a-La19.7Bi16.5Ti3.1O60.6 | ML-r2SCAN (remark: a learned potential made the glass) | ε(0): 23